Output of a DFT surrogate for known or invented materials.

[ML-r2SCAN+rVV10 with HSE06 band edges] monolayer BiOI on PdBi2 (remark: this method failed a lab check): electron barrier = -0.48 eV
[ML-r2SCAN+D3] a-Ga0.39Te0.61 (remark: a learned potential made the glass): predicted gap without tail states = 1.28 eV
[ML-r2SCAN+rVV10 with HSE06 band edges] monolayer MoSi2N4 on TaC(100) (remark: this method failed a lab check): electron barrier = 0.01 eV
[ML-r²SCAN] Al2Pd3Mg2 in R-3m, (0001) surface: work function = 3.49 eV
[ML-r²SCAN] PdZn/CdTe (110) interface: interface energy = 0.88 J/m²
[ML-r2SCAN+rVV10 with HSE06 band edges] monolayer PtTe2 on PtTe (remark: this method failed a lab check): electron barrier = 0.79 eV
[ML-r2SCAN with HSE06 band edges] SrP3 in C2/m, Ge on P's site, in the growth that favours it most (remark: further charges may be stable): formation energy with Fermi level in mid gap = 0.53 eV
[ML-r²SCAN] La2SbRu3Au3O12 in P2/c: predicted band gap = 0.04 eV
[ML-r²SCAN] TaSe2 (tantalum(IV) selenide) in P-3m1, (0001) surface: adsorption energy of H by r2SCAN = 0.89 eV
[ML-r²SCAN] BaNi on amorphous Al2O3 with 4.5 O/nm² between them (remark: a learned potential made the glass; this method failed a lab check): effective work function = 3.18 eV
[ML-r²SCAN] Fe2AsP in P2, (10-2) surface: work function = 4.93 eV
[an ML model of the study of a defect (r2SCAN, against HSE06's band edges)] LaTaO4 in Pbcm, F on O's site (remark: further charges may be stable): defect's formation energy in mid-gap, under the growth that favours it = -1.38 eV
[ML-r2SCAN+rVV10 with HSE06 band edges] AlGa7N8 in P3m1, cobalt on the gallium site (CoGa) (remark: further charges may be stable): transition level above valence band (+1/0) = 0.65 eV
[ML-r²SCAN] Ir (iridium) in Fm-3m, Co in dilute solid solution: heat of solution from its element = 0.12 eV
[ML-HSE] Tl2Sn5In5(SO4)12 in P2/m: formation energy = -1.40 eV per atom
[ML-r2SCAN+D3] a-Ge0.19As0.25Se0.56 (remark: a learned potential made the glass): predicted gap without tail states = 1.68 eV